WNi₂Cu intermetallic (P4/mmm, no. 123); ML-r2SCAN meta-GGA; E_f 0.03 eV per atom
a-Te₀.₅₆Ag₀.₂₉S₀.₁₅; ML-r2SCAN+rVV10 (remark: a learned potential made the glass); mass density ρm 6.47 g/cm³
4H-SiC with an a-Ta₂O₅ overlayer; ML-r2SCAN with hybrid band edges (remark: a learned potential made the glass; this method failed a lab check); conduction band lineup (Ta₂O₅ measured from 4H-SiC) 0.35 eV
Cu₃In₂ intermetallic (R3̄m, no. 166); ML-r2SCAN meta-GGA; bulk resistivity at room temperature 6.9 μΩ cm
Nb₃Pd₂ intermetallic (P4/mbm, no. 127); ML-DFT (PBEsol); bulk resistivity at room temperature 39.9 μΩ cm
gallium iron oxide (GaFeO₃) (P6₃22, no. 182), (0001)-oriented surface; ML-r2SCAN meta-GGA; IP 6.04 eV
KVO₅P(101) (P2₁2₁2₁, no. 19); ML-r2SCAN+U+rVV10; IP 4.74 eV
Zn₃Ge₃N₄(001) (P2₁, no. 4); ML-r2SCAN meta-GGA; surface energy per unit area 0.96 J m-2
InCd₂Al₃GeTe₅ (P1̄, no. 2); ML-r2SCAN+rVV10; κL (avg., isotopically pure, 300 K, r2SCAN-BTE) 1.95 W m-1 K-1
OsAgOCl₄ (P2/m, no. 10); ML-r2SCAN+rVV10; E_f -0.76 eV per atom
lithium niobium oxide (LiNb₃O₈) (P2₁/c, no. 14), Li–Nb antisite pair, charge: 0; ML-r2SCAN meta-GGA; energy required to interchange two atoms on nearby lattice sites 1.42 eV
SrGeOS (C2/m, no. 12); ML-r2SCAN meta-GGA; static dielectric constant 12.2